Compound & Space group & Case & Method & Remark & Result \\
\hline
Sb–Te–Se–S glass (31 at.% Sb, 7 at.% Te, 9 at.% Se and 53 at.% S) & - & - & ML-r2SCAN+D3 & a learned potential made the glass & formation energy -0.12 eV/atom \\
MgIn/Si(110) contact, with P segregation & - & - & ML-r2SCAN with HSE06 band edges & this method failed a lab check & electron barrier 0.47 eV \\
orthorhombic RaPb$_{4}$Se$_{5}$ & Immm & V$_\text{Ra}$ defect & ML-r2SCAN+rVV10 with HSE06 band edges & further charges may be stable & transition level above valence band (0/-1) 0.02 eV \\
V(110) on Ta2C(0001) (anti-CdI2 structure) & - & - & ML-r2SCAN+rVV10 & this method failed a lab check & work of separation 5.54 J/m² \\
Ir$_{3}$Ru deposited on a-HfO$_{2}$ & - & - & ML-r2SCAN & a learned potential made the glass; this method failed a lab check & effective work function 4.66 eV \\
WIr$_{3}$/ZnSe(001) contact & - & - & ML-r2SCAN & - & interface energy 1.93 J/m² \\
Ba3ZnSb2O9 & P63/mmc & - & ML-r2SCAN & - & electronic permittivity by r2SCAN 3.92 \\
Im-3m K(100) on Pna21 CdP2(100) & - & - & ML-r2SCAN+rVV10 & this method failed a lab check & work of separation 0.66 J/m² \\
hexagonal Ni$_{2}$Se$_{3}$O$_{8}$ & P6$_{3}$mc & - & ML-r2SCAN+U & - & mean linear thermal expansion at 300 K 10.6 ppm/K \\
orthorhombic ordered KLi$_{2}$Sb$_{0.5}$As$_{0.5}$ & Pmm2 & - & ML-r2SCAN & - & bulk modulus 19.6 GPa \\
monoclinic Tl$_{2}$Ti$_{2}$O$_{5}$ & C2/m & - & ML-r2SCAN & - & energy of formation -2.46 eV per atom \\
W–Si–B–P glass (42 at.% W, 9 at.% Si, 21 at.% B and 28 at.% P) & - & - & ML-r2SCAN & a learned potential made the glass & formation energy 0.03 eV/atom \\
monoclinic Mg$_{2}$(SO$_{4}$)(OH)$_{2}$ & C2/c & - & ML-r2SCAN & - & estimated band gap 6.27 eV \\
tetragonal KScSiS$_{4}$ & P-42$_{1}$m & - & ML-HSE06 & - & estimated band gap 3.17 eV \\
As–Se glass (28 at.% As and 72 at.% Se) & - & - & an ML model of a learned potential & - & density 4.21 g/cm³ \\
monoclinic Ca$_{2}$Ga$_{3}$Te$_{2}$PtAu$_{2}$ & C2/c & - & ML-r2SCAN & - & bulk modulus 66 GPa \\
CdP$_{2}$(100)/K$_{2}$HgO$_{2}$(001) & - & - & ML-r2SCAN+rVV10 & this method failed a lab check & work of separation 0.42 J/m² \\
cubic CdSe & F-43m & - & ML-r2SCAN & - & electronic permittivity by r2SCAN 6.60 \\
amorphous Sb35Ge14Se22Te29 & - & - & ML-r2SCAN+D3 & a learned potential made the glass & formation energy -0.03 eV/atom \\
Si$_{0.55}$P$_{0.25}$B$_{0.2}$O$_{x}$ glass & - & - & ML-r2SCAN+rVV10 & a learned potential made the glass & density 2.25 g/cm³ \\
monoclinic K$_{2}$S$_{2}$O$_{7}$ (100) surface & C2 & - & ML-r2SCAN & - & ionization potential 6.96 eV \\
Rb3Mn2H9 & P63/mmc & - & ML-r2SCAN & - & hole mass 13.7 m_e \\
tetragonal PrPO$_{4}$ & I4$_{1}$/amd & - & ML-HSE06 & - & electronic permittivity 3.00 \\
Tl(0001) on LaInO3(100) (orthorhombic perovskite structure) & - & - & ML-r2SCAN+rVV10 & this method failed a lab check & work of separation 0.72 J/m² \\
YFeO$_{3}$(110)/Sb$_{2}$Se$_{3}$(100) & - & - & ML-r2SCAN+rVV10 & this method failed a lab check & work of separation 0.56 J/m² \\
monoclinic Sc$_{4}$GePSe$_{2}$ (10-1) surface & P2/m & - & ML-r2SCAN & - & work function 3.58 eV \\
orthorhombic Ca$_{3}$Mn$_{2}$O$_{5}$ & Immm & - & ML-r2SCAN & - & energy of formation -2.69 eV per atom \\
Tl(0001)/single-layer MoS$_{2}$ junction & - & - & ML-r2SCAN+rVV10 & - & unrelaxed work of separation 0.50 J/m² \\
orthorhombic Ag$_{2}$BO$_{2}$F & Cmcm & - & ML-r2SCAN & without LO-TO splitting & top optical phonon 1425 cm⁻¹ \\
TiSb/diamond(001) contact & - & - & ML-r2SCAN & - & interface energy 3.45 J/m² \\
trigonal NdCBO$_{5}$ & P3$_{1}$ & - & ML-r2SCAN & - & mean lattice thermal conductivity with one isotope of each element at 300 K by the Boltzmann equation in r2SCAN 3.8 W/(m K) \\
NiPdGe24Ga32P6 & P1 & - & ML-r2SCAN & - & shear modulus 45.4 GPa \\